Neural-network predictions for possibly hypothetical materials

compound	space group	case	theory	remark	result
In$_{x}$Al$_{1-x}$Sb (x = 0.8125)/In$_{0.6875}$Al$_{0.3125}$P$_{0.1875}$Sb$_{0.8125}$ interface grown on In$_{0.3125}$Ga$_{0.6875}$Sb(001)	-	-	ML-HSE06 + spin-orbit coupling	this method failed a lab check	hole barrier from the first layer into the second 0.27 eV
monoclinic Ta$_{9}$Nb$_{9}$P$_{2}$O$_{50}$	#5	-	ML-r2SCAN	-	electronic permittivity by r2SCAN 4.73
hexagonal InZr$_{4}$N$_{3}$	#194	-	ML-LDA	-	predicted band gap 0.00 eV
cubic Ba$_{2}$CaH$_{6}$	#225	-	ML-r2SCAN	without LO-TO splitting	highest zone-center phonon frequency 1131 cm⁻¹
Cr in Ir at 600 K	-	-	ML-r2SCAN	-	free energy of segregation to grain boundaries -0.11 eV
monoclinic Zr$_{2}$Al$_{3}$Si$_{2}$	#12	-	ML-r2SCAN	-	plasma frequency 4.32 eV
Pd7Se4	P21212	Pd and Se on each other's sites, charge: 0	ML-r2SCAN	-	energy to exchange two nearby atoms 1.99 eV
CaY2Se4	Pnma	-	ML-HSE06	-	predicted band gap 2.11 eV